# Predictions of a model fitted to DFT for real and hypothetical materials (not calculations)

Q: What does ML-DFT-r2SCAN give for Ba<sub>2</sub>Mg<sub>3</sub>Ga<sub>5</sub> intermetallic (space group P-4m2)?
A: The B/G is 1.49.

Q: What does ML-DFT-r2SCAN give for Nd<sub>3</sub>ScAl<sub>3</sub>GaSi<sub>2</sub> (space group Fdd2)?
A: The B/G is 1.48.

Task: estimate the ML-r2SCAN+U+rVV10 result for C14H28CoTb2O20 (space group P-1).
Answer: B/G 2.29

Task: estimate the ML-DFT-r2SCAN result for YSc3Bi3SbBr4 (space group P2/c).
Answer: B/G 1.76

Q: What does ML-DFT-r2SCAN give for BaPtGa<sub>4</sub> intermetallic (space group Pmma)?
A: The B/G is 2.06.

Task: estimate the ML-DFT-r2SCAN result for FeAu<sub>4</sub>In<sub>2</sub> intermetallic (space group P-42m).
Answer: B/G 5.01

Task: estimate the ML-r2SCAN+rVV10 result for Sc<sub>4</sub>GaS<sub>2</sub> (scandium gallium sulfide) (space group Fmm2).
Answer: B/G 1.77

Task: estimate the ML-DFT-r2SCAN result for Ti<sub>3</sub>IrC (titanium iridium carbide) (space group P6<sub>3</sub>).
Answer: B/G 2.56

Task: estimate the ML-DFT-r2SCAN result for Nb<sub>8</sub>GaMo<sub>2</sub>N (niobium gallium molybdenum nitride) (space group P4<sub>2</sub>/mnm).
Answer: B/G 2.52

Q: What does ML-DFT-r2SCAN give for Sc5Pt4Ga (space group P4/mmm)?
A: The B/G is 3.00.

Task: estimate the ML-DFT-r2SCAN result for Ca<sub>5</sub>Al<sub>4</sub>Ni<sub>3</sub>Rh<sub>2</sub> intermetallic (space group Pbcm).
Answer: B/G 2.05

Task: estimate the ML-DFT-r2SCAN result for Pd<sub>4</sub>IrZn<sub>5</sub> intermetallic (space group P4/mmm).
Answer: B/G 2.97

Q: What does ML-DFT-r2SCAN give for Ca<sub>8</sub>Pd<sub>2</sub>Sn intermetallic (space group C2/m)?
A: The B/G is 2.01.

Q: What does ML-DFT-r2SCAN give for C15H11NO4 (space group P-1)?
A: The B/G is 2.37.

Task: estimate the ML-DFT-r2SCAN result for SrCaGe<sub>2</sub> (strontium calcium germanide) (space group Pccn).
Answer: B/G 1.35

Q: What does ML-DFT-r2SCAN give for Hf<sub>3</sub>Th<sub>15</sub>Ta<sub>3</sub>N<sub>20</sub> (hafnium thorium tantalum nitride) (space group C2/m)?
A: The B/G is 2.01.

Task: estimate the ML-r2SCAN+rVV10 result for Ce<sub>6</sub>SnTe<sub>3</sub>S<sub>2</sub> (space group C2/m).
Answer: B/G 1.70

Q: What does ML-r2SCAN+U give for V<sub>4</sub>CoSbMo<sub>2</sub>O<sub>15</sub> (space group P1)?
A: The B/G is 2.09.

Task: estimate the ML-DFT-r2SCAN result for TiVGaRu<sub>3</sub> intermetallic (space group P4/mmm).
Answer: B/G 1.96

Q: What does ML-r2SCAN+rVV10 give for C<sub>18</sub>H<sub>14</sub>N<sub>2</sub>O (space group C2/c)?
A: The B/G is 2.45.

Task: estimate the ML-DFT-r2SCAN result for LaThSi<sub>3</sub> (lanthanum thorium silicide) (space group Cmcm).
Answer: B/G 1.93

Task: estimate the ML-DFT-r2SCAN result for Y3BeCrS7 (space group P63).
Answer: B/G 1.49

Q: What does ML-r2SCAN+U give for Lu2NiO4 (space group C2/c)?
A: The B/G is 2.47.

Task: estimate the ML-DFT-r2SCAN result for Zr<sub>4</sub>Si<sub>3</sub>Ag<sub>3</sub>GeIr (space group Pnma).
Answer: B/G 1.92

Q: What does ML-r2SCAN+rVV10 give for TiSnF (space group Cm)?
A: The B/G is 2.36.

Task: estimate the ML-DFT-r2SCAN result for Cu<sub>3</sub>GeSe<sub>4</sub> (space group I-42m).
Answer: B/G 2.69

Task: estimate the ML-DFT-r2SCAN result for CuAuSc<sub>2</sub>S<sub>4</sub> (copper gold scandium sulfide) (space group Pmc2<sub>1</sub>).
Answer: B/G 2.64

Q: What does ML-r2SCAN+rVV10 give for Ca<sub>2</sub>SrSb<sub>2</sub> (calcium strontium antimonide) (space group P2<sub>1</sub>/c)?
A: The B/G is 2.05.

Task: estimate the ML-DFT-r2SCAN result for La<sub>2</sub>Ni<sub>7</sub>Au<sub>2</sub>O (lanthanum nickel gold oxide) (space group R-3m).
Answer: B/G 2.72

Q: What does ML-DFT-r2SCAN give for CaYPt<sub>4</sub>Al<sub>2</sub> intermetallic (space group Pmmn)?
A: The B/G is 2.53.

Q: What does ML-r2SCAN+rVV10 give for Ta<sub>6</sub>ZnGe<sub>17</sub>AsH<sub>13</sub>O<sub>27</sub> (space group P-1)?
A: The B/G is 1.47.

Q: What does ML-DFT-r2SCAN give for Cu2In2Se3S (space group C2)?
A: The B/G is 2.67.